Estimates, from a fitted model

For each compound: ML-estimated forbidden gap [eV]; ML-estimated indentation hardness [GPa]; ML-estimated heat of formation [eV/atom]; ML-estimated atomic volume [Å^3]; ML-estimated thermal conductivity [W/(cm K)]
K$_{2}$SrCr$_{2}$O$_{8}$ 2.65, 2.51, -2.26, 15.2, 0.019
Eu3BiWO9 2.89, 6.9, -2.84, 13.6, 0.025
Si$_{0.04}$Sn$_{0.96}$Se$_{2}$ 1.19, 1.53, -0.42, 26, 0.040
Li$_{2}$ZnSn$_{0.98}$Ge$_{0.02}$Se$_{4}$ 1.93, 1.93, -0.91, 24, 0.032
KAgSnSe$_{3}$ 1.61, 1.03, -0.64, 29, 0.0044
Bi$_{0.22}$Sb$_{1.78}$Te$_{3}$ 0.22, 0.58, -0.13, 32, 0.012
CsSr2Sb3O10 3.58, 7.3, -2.22, 14.7, 0.020
BaBiSiO$_{2}$ 1.46, 3.97, -2.26, 22, 0.044
CuSbPbS₁.₇Se₁.₃ 1.04, 1.11, -0.36, 24, 0.0055
Lu2C2.82O0.18N6 4.23, 5.9, -0.84, 14.8, 0.060
GdIn$_{3}$S$_{5.96}$Te$_{0.04}$ 1.14, 2.54, -1.13, 22, 0.010
AsAg$_{6}$IS$_{5}$ 1.35, 0.93, -0.16, 22, 0.0021
CuGeSe$_{4}$Br [I$\bar{4}$] 1.51, 1.55, -0.31, 26, 0.009
Ba$_{8}$CuW$_{3}$Cl$_{2}$O$_{17}$ 2.44, 4.16, -2.81, 18.1, 0.015
Li$_{2}$Ba$_{3}$Ge$_{2}$Se$_{8}$ 2.28, 2.24, -1.44, 27, 0.009
Bi2Te0.09Se2.91 0.41, 1.16, -0.28, 29, 0.010
Tl$_{2}$O$_{0.08}$S$_{0.92}$I$_{6}$ [P2$_{1}$/c] 1.67, 0.54, -0.26, 39, 0.0045
SnCd7P4F6 1.91, 2.98, -1.29, 18.3, 0.013
KTb$_{2}$PS$_{7}$ [C2/c] 2.86, 2.81, -1.51, 24, 0.010
Cd$_{0.74}$Mg$_{0.26}$Te 1.94, 0.89, -0.63, 33, 0.022
Cs2TlGa3Te6 1.29, 1.24, -0.71, 36, 0.0047
Y$_{2}$ZnS$_{4}$ 2.78, 3.53, -1.99, 24, 0.031
N2O2Si2Sr [P21] 5.41, 11.1, -2.36, 12.7, 0.046
BaTi(BTe$_{3}$)$_{2}$ 0.55, 2.14, -0.62, 29, 0.0077